the InV/a-ZrO2 interface, with 7 interfacial O atoms per nm² was studied in ML-r2SCAN (remark: a learned potential made the glass; this method failed a lab check), where its effective gate work function φm,eff equals 4.3 eV.

CaVO3 (P-1) was studied in ML-HSE06, where its optical dielectric constant equals 4.2.

Zn2SnTe4(11-20) (P-3m1, no. 164) was studied in ML-r²SCAN+rVV10, where its specific surface energy equals 0.3 J/m^2.

Within ML-r²SCAN with hybrid band edges, amorphous Zr0.9Ge0.1O2 on Ge7Sn (remark: a learned potential made the glass; this method failed a lab check) is found to have an electron barrier height of 2.5 eV.